{"formula": "tetragonal Mg7Mo16O32Sn", "sg": "I-42m", "xc": "ML-r²SCAN+U", "estimated band gap [eV]": 2.49}
{"formula": "tetragonal As5Hf2Te2", "sg": "I4/mmm", "xc": "ML-r²SCAN+rVV10", "estimated band gap [eV]": 0.00}
{"formula": "Ti10Cr3Ni3O29", "sg": "C2", "xc": "ML-r²SCAN+U", "estimated band gap [eV]": 0.36}
{"formula": "tetragonal BiSc3", "sg": "I4/mmm", "xc": "ML-r2SCAN", "estimated band gap [eV]": 0.00}
{"formula": "tetragonal CrGa", "sg": "P4/mmm", "xc": "ML-r2SCAN", "estimated band gap [eV]": 0.00}
{"formula": "trigonal CaCdPaTe8Tl8", "sg": "P-3", "xc": "ML-r²SCAN+rVV10", "estimated band gap [eV]": 0.61}
{"formula": "orthorhombic Ca2CoGe4Ir", "sg": "Amm2", "xc": "ML-r2SCAN", "estimated band gap [eV]": 0.00}
{"formula": "rhombohedral Zr6In4C3H2", "sg": "R3", "xc": "ML-rev-vdW-DF2", "estimated band gap [eV]": 0.00}
{"formula": "cubic Ag3Ca25Ga6Tc", "sg": "Fm-3m", "xc": "ML-r2SCAN", "estimated band gap [eV]": 0.00}
{"formula": "Ca2GeRuO6", "sg": "C2221", "xc": "ML-r2SCAN", "estimated band gap [eV]": 0.28}
{"formula": "rhombohedral BiSe2Tl", "sg": "R-3m", "xc": "ML-optB86b-vdW", "estimated band gap [eV]": 0.17}
{"formula": "NbIr2Ga8", "sg": "R3m", "xc": "ML-r2SCAN", "estimated band gap [eV]": 0.00}